Formula & Theory & Remark & εs \\
\hline
amorphous Ge26Sb6S41Te27 & ML-r²SCAN & a learned potential made the glass & 13.2 \\
a-SnPBOx (Sn:P:B = 51:25:24) & ML-r²SCAN & a learned potential made the glass & 9.0 \\
a-Nb-Hf-Y-O-N (cation ratio Nb:Hf:Y = 75:13:12, N/(N+O) = 0.5) & ML-r²SCAN & a learned potential made the glass & 29.6 \\
a-ZrNbHfOx (Zr:Nb:Hf = 40:38:22) & ML-r²SCAN & a learned potential made the glass & 22.1 \\
amorphous Ge57H11Hf32 at 2.219 g/cm³ & ML-r²SCAN & a learned potential made the glass & 19.1 \\
amorphous N87H13 at 2.249 g/cm³ & ML-r²SCAN & a learned potential made the glass & 7.10 \\
a-PbInSiOx (Pb:In:Si = 79:14:7) & ML-r²SCAN & a learned potential made the glass & 18.3 \\
amorphous Y86Cu14 oxynitride with 7% N & ML-r²SCAN & a learned potential made the glass & 18.9 \\
amorphous Zr67S19Se14 & ML-r²SCAN & a learned potential made the glass & 18.9 \\
amorphous La69Si31 oxynitride with 22% N & ML-r²SCAN & a learned potential made the glass & 21.4 \\
amorphous Cu66B21Si13 oxynitride with 23% N & ML-r²SCAN & a learned potential made the glass & 10.3 \\
a-SnZnGaOx (Sn:Zn:Ga = 72:21:7) & ML-r²SCAN & a learned potential made the glass & 14.5 \\
a-ZnGeSiOx (Zn:Ge:Si = 65:20:15) & ML-r²SCAN & a learned potential made the glass & 10.2 \\
a-TaLaOx (Ta:La = 87:13) & ML-r²SCAN & a learned potential made the glass & 19.4 \\
a-SiZnOx (Si:Zn = 56:44) & ML-r²SCAN & a learned potential made the glass & 6.79 \\
a-Ge–As–Te (35 at.% Ge, 12 at.% As and 53 at.% Te) & ML-r²SCAN & a learned potential made the glass & 25.2 \\